Machine-learning estimates for possibly hypothetical materials.

formula; symmetry; system; theory; energy cost of swapping two nearby atoms [eV]
tetragonal PtCdSi2As4; I-4; cadmium–platinum anti-site defect pair, charge: 0; ML-r²SCAN+rVV10; 0.6
NiRhBi; P4/nmm; Ni and Rh on each other's sites, charge: 0; ML-r2SCAN meta-GGA; 0.3
MgZnPdF6; P-31c; Mg and Pd on each other's sites, charge: 0; ML-r2SCAN meta-GGA; 0.4
tetragonal BaCu2Sb2; P4/nmm; copper–antimony anti-site defect pair, charge: 0; ML-r2SCAN meta-GGA; 1.8
triclinic Fe2GeRh4S10; P1; rhodium–sulfur anti-site defect pair, charge: 0; ML-r²SCAN+rVV10; 3.2
orthorhombic Ta2InNiAg16S16; Pmn2_1; silver–indium anti-site defect pair, charge: 0; ML-r2SCAN meta-GGA; 0.6
Fe3Ge; P63/mmc; Ge and Fe on each other's sites, charge: 0; ML-r2SCAN meta-GGA; 1.4
cubic BaSi2; P4_332; barium–silicon anti-site defect pair, charge: 0; ML-r2SCAN meta-GGA; 4.7
monoclinic Cs3CdTe3; C2/m; cadmium–cesium anti-site defect pair, charge: 0; ML-r²SCAN+rVV10; 1.7
cubic SnV2O7; Pa-3; vanadium–tin anti-site defect pair, charge: 0; ML-r2SCAN meta-GGA; 2.2
orthorhombic CuAl2; Fddd; aluminum–copper anti-site defect pair, charge: 0; ML-r2SCAN meta-GGA; 1.0
monoclinic K4Pr2Se2S5; P2; praseodymium–sulfur anti-site defect pair, charge: 0; ML-r2SCAN meta-GGA; 5.3
rhombohedral GaGeSb; R-3m; gallium–germanium anti-site defect pair, charge: 0; ML-r²SCAN+rVV10; 0.2
Ba2GaNbO6; Fm-3m; Ga and Nb on each other's sites, charge: 0; ML-r2SCAN meta-GGA; 0.9
monoclinic SeO2; C2/c; oxygen–selenium anti-site defect pair, charge: 0; ML-r²SCAN+rVV10; 4.3
rhombohedral La3Pd4; R-3; lanthanum–palladium anti-site defect pair, charge: 0; ML-r2SCAN meta-GGA; 2.1
orthorhombic Mg2Co3B; Cmmm; boron–magnesium anti-site defect pair, charge: 0; ML-r2SCAN meta-GGA; 2.2
orthorhombic SrPd5Ga2; Immm; gallium–palladium anti-site defect pair, charge: 0; ML-r2SCAN meta-GGA; 1.3
orthorhombic Ca2Ge; Pnma; germanium–calcium anti-site defect pair, charge: 0; ML-r2SCAN meta-GGA; 4.6
rhombohedral HfZr3InC2; R3m; indium–zirconium anti-site defect pair, charge: 0; ML-r2SCAN meta-GGA; 4.2
Ta2Ru3Zn; P4/mmm; Ta and Zn on each other's sites, charge: 0; ML-r2SCAN meta-GGA; -0.1
hexagonal Nb5Si3P; P6_3/mcm; phosphorus–silicon anti-site defect pair, charge: 0; ML-r2SCAN meta-GGA; 0.8
cubic Ir2FeGa; Fm-3m; iridium–iron anti-site defect pair, charge: 0; ML-r2SCAN meta-GGA; 0.7
orthorhombic Er4ScPd7Pt8; Pmm2; platinum–palladium anti-site defect pair, charge: 0; ML-r2SCAN meta-GGA; 0.0